Fm-3m Pt(111) on Pmn21 Cu2CdSiS4(010) by ML-r²SCAN+rVV10 (remark: this method failed a lab check) -> interfacial work of separation 1.4 J m-2
TaMoN(001) [P4/nmm] deposited on PtCoO2(01-12) [R-3m] by ML-r²SCAN+rVV10 (remark: this method failed a lab check) -> interfacial work of separation 2.4 J m-2
SiTe2(0001) [P-3m1] deposited on CoGe2(110) [Cmce] by ML-r²SCAN+rVV10 (remark: this method failed a lab check) -> interfacial work of separation 1.3 J m-2
TmIn3(111) [Pm-3m] deposited on Gd3Ga5O12(110) [Ia-3d] by ML-r²SCAN+rVV10 (remark: this method failed a lab check) -> interfacial work of separation 2.0 J m-2
V5Si3(110) [I4/mcm] deposited on GaAs(111)A [F-43m], lattice match 2 by ML-r²SCAN+rVV10 (remark: this method failed a lab check) -> interfacial work of separation 2.8 J m-2
Nb2GaC(0001) [P63/mmc] deposited on CaTe(100) [Fm-3m] by ML-r²SCAN+rVV10 (remark: this method failed a lab check) -> interfacial work of separation 1.5 J m-2
Fm-3m HfN(100) on R-3m PdCoO2(0001) by ML-r²SCAN+rVV10 (remark: this method failed a lab check) -> interfacial work of separation 4.7 J m-2
V2MoO8(010) [Cmm2] deposited on CdO(100) [Fm-3m], lattice match 2 by ML-r²SCAN+rVV10 (remark: this method failed a lab check) -> interfacial work of separation 1.0 J m-2